Predictions of a model fitted to DFT

When Fe3BiO6 [Pna21] is calculated with ML-r2SCAN+U, the mean electron mass is 11 electron masses.
We ran ML-r2SCAN on Ti2Ag [I4/mmm] and found that its bulk modulus is 121 GPa.
We ran ML-HSE06 on a Cr vacancy defect in C3CrO6 [Ia-3] (remark: further charges may be stable) and found that its transition level above valence band (+1/0) is 0.5 eV.
We ran ML-r2SCAN on amorphous Te85Sc15 oxide (remark: a learned potential made the glass) and found that its formation energy is -1.7 eV/atom.